formula	functional	remark	work of separation [J/m²]
iron(110) on rhodium silicide (110)	ML-r2SCAN+rVV10	this method failed a lab check	3.9
Pb(001) on In2O3(110) (bixbyite structure)	ML-r2SCAN+rVV10	this method failed a lab check	0.9
CuPd(110) on La-terminated lanthanum oxyorthosilicate (010)	ML-r2SCAN+rVV10	this method failed a lab check	1.0
iron(110) on sodium oxide (111)	ML-r2SCAN+rVV10	this method failed a lab check	0.6
copper(001) on barium tungstate (001)	ML-r2SCAN+rVV10	this method failed a lab check	0.6
copper(111) on zirconium disilicide (001)	ML-r2SCAN+rVV10	this method failed a lab check	2.9
titanium(0001) on Ti-terminated calcium titanate (010)	ML-r2SCAN+rVV10	this method failed a lab check	3.1
rhenium(0001) on barium sulfate (100)	ML-r2SCAN+rVV10	this method failed a lab check	0.7